Surrogate-model predictions

formula & space group & system & theory & result \\
\hline
rhombohedral LaAlO3 & - & interstitial K as a nearest neighbour of Ga substituting for Al & ML-predicted HSE06 & binding energy associated with Ga_Al(+1) + K_i(+1) → Ga_Al–K_i(+2) 0.02 eV \\
InGaZnO4 & P2/m & Ge_Ga-Si_Zn pair, an ordered alloy & ML-predicted HSE06 & stabilization energy of the pair in Ge_Ga(+1) + Si_Zn(+2) → Ge_Ga–Si_Zn(+3) -0.67 eV \\
4H-SiC & - & Mg on Si's site next to Nb on Si's site & estimated HSE06 & binding energy of the -1 complex 1.31 eV \\
monoclinic HfO2 & - & interstitial Mn atom in the first coordination shell of Ba on the Hf sublattice & surrogate HSE06 & fixed-charge binding energy for Ba_Hf(-2) + Mn_i(+3) → Ba_Hf–Mn_i(+1) 2.09 eV \\
zircon-type HfSiO4 & - & B substituting for Si and Na on the Hf sublattice on neighbouring sites & surrogate HSE06 & binding energy evaluated at mid-gap -1.03 eV \\
α-quartz SiO2 & - & As_Si-Cu_i complex & ML-HSE06 & binding energy for E_F pinned at the valence band's top -2.2 eV \\
β-Ga2O3 & - & F at an O site next to Mo at a Ga site & ML-estimated HSE06 & complex binding energy for total charge +3 -0.94 eV \\
wurtzite GaN & P63mc & single Zr atom replacing Ga next to interstitial Li & ML-estimated HSE06 & neutral complex dissociation energy -0.37 eV \\
tetragonal SrTiO3 & I4/mcm & Ta substituting for Ti beside F substituting for O & ML-estimated HSE06 & binding energy (Fermi level at the conduction band's bottom) -0.25 eV \\
orthorhombic Si2N2O & - & complex of O substituting for N and Mo substituting for Si at nearest-neighbour separation & ML-HSE06 & equilibrium binding energy at the valence band's top -1.69 eV \\
beta-Si3N4 & P63/m & indium replacing a silicon atom paired with substitutional silicon on the nitrogen sublattice & ML-HSE06 & pair binding energy (In_Si(-1) + Si_N(+1) → In_Si–Si_N(0)) 0.75 eV \\
Hf0.5Zr0.5O2 in hafnia's polar orthorhombic form, with Hf and Zr in alternate (001) planes & - & Ga on Hf's site next to P on O's site & ML-HSE06 & reaction energy gain for Ga_Hf(-1) + P_O(+5) → Ga_Hf–P_O(+4) 2.97 eV \\
α-Al2O3 & - & Ba_Al substitutional defect directly beside a single Cl atom replacing O & ML-HSE06 & charge-neutral pair binding energy 7.78 eV \\
zinc-blende GaAs & - & C_As-Mg_Ga pair & ML-estimated HSE06 & pair binding energy (C_As(-1) + Mg_Ga(-1) → C_As–Mg_Ga(-2)) -0.15 eV \\
CaF2 & Fm-3m & O_F-Si_F pair & surrogate HSE06 & reaction energy gain for O_F(0) + Si_F(+5) → O_F–Si_F(+5) 1.72 eV \\
zinc-blende SiGe & F-43m & substitutional C on the Si sublattice paired with Sn replacing a Si atom, an ordered alloy & ML-HSE06 & charge-conserving binding energy for C_Si(0) + Sn_Si(0) → C_Si–Sn_Si(0) 0.15 eV \\
zinc-blende InP & F-43m & B_In substitution next to a Ti_In substitution & surrogate HSE06 & E_B (neutral) -0.02 eV \\
zinc-blende CdTe & F-43m & complex of an extra, interstitial Cl atom and interstitial O & ML-estimated HSE06 & energy gain upon Cl_i(-1) + O_i(0) → Cl_i–O_i(-1) 0.31 eV \\
monoclinic ZrO2 & P21/c & Be substituting for Zr directly beside the Ca_Zr substitutional defect & estimated HSE06 & binding energy with the Fermi level at mid-gap -0.33 eV \\
CuAu-I ordered InGaAs2 & P-4m2 & Cl on As's site next to Ge on In's site, an ordered alloy & surrogate HSE06 & complex binding energy with E_F at the valence band's top -0.74 eV \\
bixbyite In2O3 & - & F in place of one O atom beside substitutional As on the O sublattice & ML-estimated HSE06 & neutral binding energy 1.29 eV \\
cubic BAs & F-43m & As_B-Na_B complex & ML-estimated HSE06 & stabilization energy of the pair in As_B(+1) + Na_B(-1) → As_B–Na_B(0) 1.53 eV \\
zinc-blende ZnS & - & complex of gallium replacing a sulfur atom and a molybdenum atom occupying a zinc site & estimated HSE06 & binding energy (positive if they attract) (Ga_S(0) + Mo_Zn(+2) → Ga_S–Mo_Zn(+2)) 0.92 eV \\
bulk hexagonal BN & - & O on N's site next to interstitial Co & surrogate HSE06 & Fermi-level-dependent binding energy at the conduction band's bottom 1.48 eV \\
rock-salt MgO & - & substitutional In on the Mg site in the first coordination shell of Ge occupying one Mg site & ML-predicted HSE06 & reaction energy gain for Ge_Mg(-1) + In_Mg(+1) → Ge_Mg–In_Mg(0) 0.54 eV \\
germanium & - & complex of one Cl atom in place of a host Ge atom and substitutional Si on the Ge site at nearest-neighbour separation & ML-estimated HSE06 & neutral-state association energy 0.27 eV \\
quartz-type GeO2 & - & boron at a germanium site paired with carbon substituting for oxygen & ML-HSE06 & association energy for B_Ge(-1) + C_O(-1) → B_Ge–C_O(-2) -0.81 eV \\
wurtzite AlN & P63mc & Ca on Al's site next to La on Al's site & ML-predicted HSE06 & binding energy (positive if they attract) (Fermi level at the valence band's top) -0.05 eV \\
2H-MoS2 & P63/mmc & Cl atom occupying a S site next to Mg substituting for Mo & ML-predicted HSE06 & energy released by the reaction Cl_S(0) + Mg_Mo(-2) → Cl_S–Mg_Mo(-2) 1.68 eV \\
zircon, ZrSiO4 & - & B on Zr's site next to Ti on Zr's site & estimated HSE06 & binding energy (positive if they attract) (B_Zr(+2) + Ti_Zr(0) → B_Zr–Ti_Zr(+2)) 0.19 eV \\
rutile SnO2 & - & extra, interstitial Be atom beside a C atom occupying an O site & ML-HSE06 & binding energy (positive if they attract) (C_O(+6) + Be_i(+2) → C_O–Be_i(+8)) -3.01 eV \\
bixbyite Y2O3 & - & C_Y-Zn_Y pair & estimated HSE06 & energy lowering upon pairing, C_Y(+1) + Zn_Y(0) → C_Y–Zn_Y(+1) 1.3 eV \\